Within ML-r²SCAN, ordered ScAgSTe0.5Se0.5 in No. 99 is found to have an electronic permittivity of 10.